# Learned estimates of DFT results (not calculations)

Formula & Space group & Case & Method & Remark & Result \\
\hline
B$_3$CuSc$_3$ & Pnma & - & ML-DFT-r2SCAN & - & elastic stiffness C44 104 GPa \\
Cu$_{51}$Zr$_{49}$ glass & - & - & ML-DFT-r2SCAN & a learned potential made the glass & bond length averaged over all bonds 2.89 Å \\
Ga$_5$Lu$_3$Se$_{12}$ & Ia-3d & - & ML-DFT-r2SCAN & - & h⁺ polaron eff. mass 1.4 m0 \\
Be$_4$Co$_3$NiSi$_6$ & P-3m1 & - & ML-DFT-r2SCAN & - & energy advantage of parallel spin alignment over the best alternative arrangement -1 meV per magnetic atom \\
HgZnS2 & R3m & - & ML-DFT-r2SCAN & - & effective hole mass parallel to the ab plane 0.6 m0 \\
Cl$_{12}$Ge$_3$Tl$_4$ & C2/m & - & ML-r2SCAN+rVV10 shifted to the HSE06 gap & - & photon energy hν at the 1 per micron onset of direct absorption 3.2 eV \\
rubidium hydride (110)/K$_2$HgO$_2$(001) heterointerface & - & - & ML-r2SCAN+rVV10 with HSE06 band edges & - & conduction band offset (RbH relative to K$_2$HgO$_2$) 1.4 eV \\
CsAlAs2O7 & P-1 & - & ML-DFT-HSE06 & - & electronic polarizability α$_e$ 14 Å³ per formula unit \\
Cr$_3$O$_6$Te$_2$Zr & P-6 & - & ML-r2SCAN+U & - & maximum magnetic moment on an individual atom 2.7 μ_B \\
hafnium dodecaboride (111) on top of lead sesquioxide (10-2) & - & - & ML-r2SCAN+rVV10 & - & shortest interatomic distance across the interface 1.4 Å \\
La$_2$Nb$_2$O$_9$Pb & Cmc2$_1$ & - & ML-DFT-r2SCAN & - & total infrared intensity 21927 km/mol \\
C$_4$NbTi$_4$ & R-3 & - & ML-DFT-r2SCAN & - & unscreened Drude plasma energy 3.3 eV \\
Ac$_2$O$_6$ScV & P2$_1$/c & - & ML-r2SCAN+U shifted to the HSE06 gap & - & refractive index at a wavelength of 589 nm 2.1 \\
KSb & P2$_1$/c & point defect $\mathrm{C_{Sb}}$ & ML-DFT-HSE06 & further charges may be stable & trap depth E$_c$ − E$_t$ (0/−1) 0.2 eV \\
Ba16Ca9Sc6Te3SeO42 & C2 & at 300 K & ML-DFT-r2SCAN & - & wavenumber below which vibrational modes carry 50% of the heat current 46 cm-1 \\
BaCeSe$_3$ & Cmcm & 300 K & ML-r2SCAN+rVV10 & - & median group velocity v$_g$ of the heat carriers 1.7 km/s \\